Estimates for ideal, clean interfaces

Calculations on the Hf(0001)/In₂O₃(112̄0) (corundum structure) interface with surrogate r2SCAN+rVV10 (remark: this method failed a lab check: a work of adhesion's change between two substrates) yield a work of separation of 4.79 J/m^2.
With surrogate r2SCAN+rVV10, we obtain for P63/mmc MnAs(10-11) on P-3m1 CaCd2As2(0001) (remark: this method failed a lab check: work of separation) a work of separation of 1.02 J/m^2.
With surrogate r2SCAN+rVV10, we obtain for SrTl(111) on an Al(110) substrate a work of separation of 1.38 J/m^2.
With surrogate r2SCAN+rVV10, we obtain for P63/mmc AuSn(10-11) on Pnma BiF3(010) (remark: this method failed a lab check: work of separation) a work of separation of 0.45 J/m^2.
With surrogate r2SCAN+rVV10, we obtain for NbO(100) on a PdCu₃(100) substrate a work of separation of 3.51 J/m^2.
With surrogate r2SCAN+rVV10, we obtain for the Pb(111)/TiB(101) (FeB type) interface (remark: this method has passed no lab check, and failed one on pairs that react) a work of separation of 1.94 J/m^2.
Calculations on LaMg₃(100) on a NbTe₂(201̄) substrate with surrogate r2SCAN+rVV10 yield a work of separation of 1.47 J/m^2.
Calculations on ThTe(110) on a NbAs₂(101̄) substrate with surrogate r2SCAN+rVV10 yield a work of separation of 1.85 J/m^2.